Neither calculated nor measured, every value below is a machine-learned model's estimate of what the named method would find. Some random noise has been added.

When Sn(100) on Mo2B(101) (CuAl2 structure) with Al impurities at 2.5e14 cm⁻² between them (remark: this method has passed no lab check, and failed one on pairs that react) is treated with ML-estimated r2SCAN+rVV10, the work of separation (relaxed separated slabs minus the joined interface, per unit area, with the impurity on its preferred side) is 2.4 J/m².
System: Co2Si-type Ni2Si(100) coated with Mo(110), with Zr at 9.0 atoms per nm² at the boundary (remark: this method has passed no lab check, and failed one on pairs that react); functional: ML-estimated r2SCAN+rVV10; work of separation (relaxed separated slabs minus the joined interface, per unit area, with the impurity on its preferred side): about 4.6 J/m².
The ML-estimated r2SCAN+rVV10 functional places the relaxed separation work for Cu(111) deposited over 8.6 atoms of F per square nanometre on SiO2(101) (α-cristobalite structure) (remark: this method failed a lab check: a work of adhesion's change between two substrates) at about 0.42 J/m2.
We consider Na(110) bonded to ZrO2(210) (polar orthorhombic hafnia structure) with B at a dose of 1.2e15 cm^-2 in between (remark: this method failed a lab check: a work of adhesion's change between two substrates), for which the ML-estimated r2SCAN+rVV10 relaxed separation energy per unit area is 0.9 J/m².
ML-estimated r2SCAN+rVV10 relaxed adhesion energy (work per area to split the interface, minimized over which surface keeps the impurity) for the interface between Pt(111) and MgAl2O4(001) (spinel structure) containing H at a dose of 1.3e15 cm^-2 (remark: this method failed a lab check: a work of adhesion's change between two substrates): 0.54 J/m².
